A fitted model's guesses for materials that may not exist (not calculations):

Crystal; Symmetry; Theory; Bulk modulus B [GPa]
monoclinic nickel molybdenum oxide (Ni3MoO6); No. 14; ML-DFT (r2SCAN); 179
cubic bismuth molybdenum oxide (Bi2MoO6); No. 230; ML-r²SCAN+U+rVV10; 108
tetragonal In4 La6 Ni3 Pt9 Sn2; No. 121; ML-DFT (r2SCAN); 108
rhombohedral Au1 Br6 Ge2 Tl1; No. 148; ML-DFT (r2SCAN); 10.1